Surrogate-model predictions

compound, functional, remark, interfacial work of separation [J/m²]
Rh(001) on CaZrO3(001) (orthorhombic perovskite structure), ML-predicted r2SCAN+rVV10, this method failed a lab check: a work of adhesion's change between two substrates, 1.69
Pm-3m FeCo(110) on P-421m BaS3(100), ML-predicted r2SCAN+rVV10, this method failed a lab check: work of separation, 2.65
Zn(0001) on Y2SiO5(001) (X2 oxyorthosilicate structure), ML-predicted r2SCAN+rVV10, this method failed a lab check: a work of adhesion's change between two substrates, 0.83
Pnma SrRuO3 (100)/Fm-3m CoSi2 (110) stack, ML-predicted r2SCAN+rVV10, -, 3.04
P63/mmc Tm (0001)/P42/mnm Ti2N (111) stack, ML-predicted r2SCAN+rVV10, -, 3.27
Pm-3m SrTl (100)/P63/mmc Ti3AlC2 (0001) stack, ML-predicted r2SCAN+rVV10, -, 2.63
Ccce AuSn4 (001)/R-3 YI3 (0001) stack, ML-predicted r2SCAN+rVV10, this method failed a lab check: work of separation, 0.22
Fm-3m Rb2O (111)/P4/nmm LaCuOSe (101) stack, ML-predicted r2SCAN+rVV10, -, 1.05
P4/mbm V3B2(110) on I4/mmm Cs2HgO2(001), ML-predicted r2SCAN+rVV10, this method failed a lab check: work of separation, 0.59
Pm-3m Ni3Si (100)/Immm V3B4 (001) stack, ML-predicted r2SCAN+rVV10, -, 5.16
Pmmn Cu3Sn (021)/P6/mmm LaCu2 (10-11) stack, ML-predicted r2SCAN+rVV10, -, 2.38
Ta2C (01−11) with a V (110) overlayer, ML-predicted r2SCAN+rVV10, "this method has passed no lab check, and failed one on pairs that react", 4.76
Im-3m Nb (110)/R-3m SmSI (0001) stack, ML-predicted r2SCAN+rVV10, this method failed a lab check: work of separation, 0.79
Fm-3m HoS (100)/Pnma CaTiO3 (010) stack, ML-predicted r2SCAN+rVV10, this method failed a lab check: work of separation, 2.63
Fm-3m Cu (111)/R-3 BiI3 (0001) stack, ML-predicted r2SCAN+rVV10, this method failed a lab check: work of separation, 0.57
P63/mmc Hf(10-11) on P63/mmc Sc2O2S(0001), ML-predicted r2SCAN+rVV10, this method failed a lab check: work of separation, 2.08
I4/mcm Mo5Ge3 (110)/P4/mbm YB4 (001) stack, ML-predicted r2SCAN+rVV10, -, 3.45
P4/mmm TiAl (101)/P6/mmm VB2 (10-11) stack, ML-predicted r2SCAN+rVV10, -, 3.9
Fm-3m Pt (111)/Fm-3m Rh2P (111) stack, ML-predicted r2SCAN+rVV10, -, 3.19
Pa-3 ZnSe2(100) on C2/c Lu2SiO5(10-1), ML-predicted r2SCAN+rVV10, -, 0.63
LiNbO3 (11−20) with a Be (0001) overlayer, ML-predicted r2SCAN+rVV10, this method failed a lab check: a work of adhesion's change between two substrates, 1.36
I4/mmm NbGa3 (001)/Fm-3m LaP (100) stack, ML-predicted r2SCAN+rVV10, this method failed a lab check: work of separation, 1.6
Sr(111) on Ti-ended Ti2GaC(0001) (211 MAX structure), ML-predicted r2SCAN+rVV10, "this method has passed no lab check, and failed one on pairs that react", 1.89
Fm-3m Rh (110)/R-3 La4Ti3O12 (10-14) stack, ML-predicted r2SCAN+rVV10, this method failed a lab check: work of separation, 1.33
Fd-3m Ca2Ta2O7 (100)/Pnma Sr3GeO (010) stack, ML-predicted r2SCAN+rVV10, -, 2.51
P4/mmm TaRu (101)/Fd-3m Si (111) stack, ML-predicted r2SCAN+rVV10, this method failed a lab check: work of separation, 3.6
Cmcm HfSi2 (001)/I4/mmm Ba4As2O (001) stack, ML-predicted r2SCAN+rVV10, this method failed a lab check: work of separation, 0.92
I4/mmm VNi3 (001)/P4/mmm K2PtCl4 (001) stack, ML-predicted r2SCAN+rVV10, this method failed a lab check: work of separation, 0.31
Im-3m V(100) on Cmcm YGe(001), ML-predicted r2SCAN+rVV10, -, 2.6
Im-3m Mo (111)/Pnma Cd2GeAs4 (100) stack, ML-predicted r2SCAN+rVV10, this method failed a lab check: work of separation, 2.89
P213 RhSi(100) on Pm-3m CuAu3(110), ML-predicted r2SCAN+rVV10, -, 2.55
Im-3m W (110)/P21/c ZrO2 (110) stack, ML-predicted r2SCAN+rVV10, this method failed a lab check: work of separation, 1.97